Machine-learning estimates, not calculations

We ran ML-estimated HSE06 on a nearest-neighbor pair of a Li interstitial and Te on the O site in monoclinic HfO2 (remark: shallow levels aren't counted) and found that its thermodynamic charge transition level (+3/+1) from the valence band is 1.84 eV.